Task: estimate the ML-r²SCAN+rVV10 result for melt-quenched amorphous 89.5ZnO–10.5Al₂O₃ (mol%) (remark: a learned potential made the glass).
Answer: ΔEf -1.91 eV atom⁻¹

Q: What does ML-r²SCAN+rVV10 give for amorphous Fe89Pb11 oxide (remark: a learned potential made the glass)?
A: The ΔEf is -1.95 eV atom⁻¹.

Q: What does ML-r²SCAN+rVV10 give for melt-quenched amorphous Al₇₃N₂₇ (ρ = 2.607 g/cm³) (remark: a learned potential made the glass)?
A: The ΔEf is -0.53 eV atom⁻¹.

Task: estimate the ML-r2SCAN result for amorphous Mo74B22Sc4 (remark: a learned potential made the glass).
Answer: ΔEf 0.08 eV atom⁻¹

Task: estimate the ML-r²SCAN+rVV10 result for amorphous Nb82Si18 oxide (remark: a learned potential made the glass).
Answer: ΔEf -2.85 eV atom⁻¹

Q: What does ML-r²SCAN+rVV10 give for melt-quenched amorphous Si₀.₈₈W₀.₀₈Ba₀.₀₄O₁.₅₆₁N₀.₃₂ (remark: a learned potential made the glass)?
A: The ΔEf is -2.55 eV atom⁻¹.

Task: estimate the ML-r²SCAN+rVV10 result for melt-quenched amorphous 67.8Ta₂O₅–26.1ZrO₂–6.1La₂O₃ (mol%) (remark: a learned potential made the glass).
Answer: ΔEf -3.17 eV atom⁻¹

Task: estimate the ML-r²SCAN+rVV10 result for melt-quenched amorphous Si₀.₇Sc₀.₁₉K₀.₁₁O₀.₅₂N₀.₈₁₃ (remark: a learned potential made the glass).
Answer: ΔEf -1.91 eV atom⁻¹

Task: estimate the ML-r²SCAN+rVV10 result for melt-quenched amorphous As₃₅Si₁₅Se₃₃Te₁₇ (remark: a learned potential made the glass).
Answer: ΔEf -0.10 eV atom⁻¹

Task: estimate the ML-r²SCAN+rVV10 result for melt-quenched amorphous Si₅₃N₃₀B₁₇ (ρ = 2.233 g/cm³) (remark: a learned potential made the glass).
Answer: ΔEf -0.34 eV atom⁻¹

Q: What does ML-r²SCAN+rVV10 give for amorphous Al34Sr28Si20Zr18 oxynitride with 44% N (remark: a learned potential made the glass)?
A: The ΔEf is -2.40 eV atom⁻¹.

Task: estimate the ML-r²SCAN+rVV10 result for melt-quenched amorphous 45SiO₂–20.9Al₂O₃–17.1Y₂O₃–17.1B₂O₃ (mol%) (remark: a learned potential made the glass).
Answer: ΔEf -3.15 eV atom⁻¹